Wherever a method is named below, the value is a machine-learned estimate of what it would give, not a calculation or measurement. Some random noise has been added.

Here the interfacial work of separation for TiN(001) on CuAl2-type Ni2B(101) with Mn at 7.5 atoms per nm² between them (remark: not checked against measurements) is given by surrogate r2SCAN meta-GGA as about 2.7 J/m².
Applied to the Sn(100)/Ta-ended ε-Fe2N-type Ta2N(0001) junction incorporating 6.6 atoms/nm² of H (remark: this method has passed no lab check, and failed one on pairs that react), surrogate r2SCAN+rVV10 gives the relaxed work of adhesion as 2.1 J/m².
For a system consisting of Cu(111) deposited over a sheet density of 8.9e14 S atoms per cm² on aluminium diboride-type MgB2(10-11) (remark: this method has passed no lab check, and failed one on pairs that react), the surrogate r2SCAN+rVV10 relaxed film-substrate work of separation is 1.5 J/m².
The surrogate r2SCAN+rVV10 functional places the relaxed separation work (lower of the values for leaving the impurity on the film or on the substrate) for the Ag(111)/ZrO2(-111) (baddeleyite type) boundary decorated with 1.2e15 atoms/cm² of Al (remark: this method failed a lab check: a work of adhesion's change between two substrates) at about 1.1 J/m².
The surrogate r2SCAN meta-GGA functional places the interfacial work of separation for Ga(010) in contact with FeSi-type CoSi(001) across an interface containing Ti at a dose of 1.3e15 cm^-2 (remark: not checked against measurements) at about 3.7 J/m².
Next is an overlayer of Cu(001) on ZrO2-ended cubic perovskite-type BaZrO3(001) with B at 2.3 atoms per nm² at the buried interface (remark: not checked against measurements), where surrogate r2SCAN meta-GGA puts the relaxed separation work at 1.5 J/m².
Estimated separation energy per unit area (after relaxation, impurity kept on the side that minimizes the energy) for the Ag(001)/Ta-ended 211 MAX-type Ta2AlC(0001) stack with Cl at a coverage of 0.91 ML between the layers (remark: not checked against measurements) (surrogate r2SCAN meta-GGA): about 0.0 J/m².
With the surrogate r2SCAN+rVV10 functional, the interfacial work of separation (both surfaces relaxed, impurity retained by the one that binds it more strongly) for W(110) deposited over 2.3 atoms of B per square nanometre on V-ended A15-type V3Si(001) (remark: this method has passed no lab check, and failed one on pairs that react) works out to about 5.1 J/m².
This section concerns Ni(111) bonded to ZrO2(100) (polar orthorhombic hafnia type) with C at a coverage of 0.33 ML in between (remark: not checked against measurements), whose work of separation in surrogate r2SCAN meta-GGA is about 1.2 J/m².
As for zircon-type YVO4(100) coated with Bi(0001), with B at 2.25 monolayer coverage at the boundary (remark: not checked against measurements), the work of separation (relaxed separated slabs minus the joined interface, per unit area, with the impurity on its preferred side) with surrogate r2SCAN meta-GGA comes out at 0.2 J/m².
